Machine-learning estimates, not calculations

Im3̄m iron(110) grown on P3̄m1 BaMg₂Sb₂(0001)
functional: ML-estimated r²SCAN+rVV10
remark: this method failed a lab check: work of separation
work of separation per unit area: 1.83 J m⁻²

P6₃/mmc vanadium aluminum carbide (0001) grown on Cmc2₁ rubidium trisulfide (100)
functional: ML-estimated r²SCAN+rVV10
remark: this method failed a lab check: work of separation
work of separation per unit area: 2.59 J m⁻²

Re(0001) on RuSi(110) (caesium chloride structure)
functional: ML-estimated r²SCAN+rVV10
remark: this method has passed no lab check, and failed one on pairs that react
interface separation energy: 4.68 J m⁻²

Pm3̄m ScPt(110) grown on P6₃/mmc PtSb(101̄0)
functional: ML-estimated r²SCAN+rVV10
work of separation per unit area: 2.16 J m⁻²

R3̄m Ti₈C₅(0001) grown on Fm3̄m thallium hexachloroplatinate (111)
functional: ML-estimated r²SCAN+rVV10
remark: this method failed a lab check: work of separation
work of separation per unit area: 2.95 J m⁻²

I4/mmm molybdenum disilicide (110) grown on R3̄m arsenic(0001)
functional: ML-estimated r²SCAN+rVV10
work of separation per unit area: 1.24 J m⁻²

I4₁/amd tin(100) grown on Pnnm platinum digermanide (010)
functional: ML-estimated r²SCAN+rVV10
work of separation per unit area: 1.44 J m⁻²

I4/mmm titanium trialuminide (001) grown on R3̄m HgIn(101̄4)
functional: ML-estimated r²SCAN+rVV10
work of separation per unit area: 2.12 J m⁻²

Pm3̄m HoTl(110) grown on I4/mmm Hf₃Te₂(001)
functional: ML-estimated r²SCAN+rVV10
work of separation per unit area: 0.92 J m⁻²

Cmcm V₂B₃(111) grown on Imm2 SrSi₆N₈(010)
functional: ML-estimated r²SCAN+rVV10
remark: this method failed a lab check: work of separation
work of separation per unit area: 1.81 J m⁻²

P6₃/mmc Mo₂GaC(0001) grown on P6₃/mmc lithium arsenide (0001)
functional: ML-estimated r²SCAN+rVV10
remark: this method failed a lab check: work of separation
work of separation per unit area: 1.59 J m⁻²

Fm3̄m cobalt disilicide (111) grown on P6₃/mmc AlTi₄N₃(0001)
functional: ML-estimated r²SCAN+rVV10
work of separation per unit area: 4.52 J m⁻²

P4₁32 Nb₃Al₂C(100) grown on Pnma dicobalt silicide (100)
functional: ML-estimated r²SCAN+rVV10
work of separation per unit area: 5.5 J m⁻²

Fm3̄m palladium(111) grown on I4/m Ti₅Se₄(110)
functional: ML-estimated r²SCAN+rVV10
work of separation per unit area: 2.42 J m⁻²

copper(001) coating on baddeleyite-structured hafnium oxide (001)
functional: ML-estimated r²SCAN+rVV10
remark: this method failed a lab check: a work of adhesion's change between two substrates
interface separation energy: 1.28 J m⁻²

Pt3Sn(111) on HfSi2(101) (C49 structure)
functional: ML-estimated r²SCAN+rVV10
remark: this method has passed no lab check, and failed one on pairs that react
interface separation energy: 3.35 J m⁻²

Mg(0001) on Mo-ended SrMoO3(001) (cubic perovskite structure)
functional: ML-estimated r²SCAN+rVV10
remark: this method has passed no lab check, and failed one on pairs that react
interface separation energy: 1.52 J m⁻²

Pm3̄m TiRu(110) grown on Pmmn Cu₃Sn(001)
functional: ML-estimated r²SCAN+rVV10
work of separation per unit area: 3.16 J m⁻²

Fm-3m NiSi2(110) on Pnma SrH2(100)
functional: ML-estimated r²SCAN+rVV10
remark: this method failed a lab check: work of separation
work of separation per unit area: 1.12 J m⁻²

W(110) on Ta2O5(110) (B-type pentoxide structure)
functional: ML-estimated r²SCAN+rVV10
remark: this method failed a lab check: a work of adhesion's change between two substrates
interface separation energy: 1.65 J m⁻²

Pmmn Cu₃Al(001) grown on P4/nmm BaZrN₂(001)
functional: ML-estimated r²SCAN+rVV10
remark: this method failed a lab check: work of separation
work of separation per unit area: 1.5 J m⁻²

Fd3̄m NdMg₂(110) grown on Cmcm tantalum(V) nitride (001)
functional: ML-estimated r²SCAN+rVV10
remark: this method failed a lab check: work of separation
work of separation per unit area: 2.57 J m⁻²

Pm3̄n Nb₃Pt(100) grown on Im3̄m molybdenum(110)
functional: ML-estimated r²SCAN+rVV10
work of separation per unit area: 5.01 J m⁻²

Fm3̄m Co₂FeAl(110) grown on Pnma molybdenum trioxide (100)
functional: ML-estimated r²SCAN+rVV10
remark: this method failed a lab check: work of separation
work of separation per unit area: 1.51 J m⁻²